Estimated by a model fitted to DFT

compound, case, theory, migration barrier [eV]
rocksalt tantalum monocarbide, V_C-mediated Ge_C diffusion, ML-r²SCAN, 4.5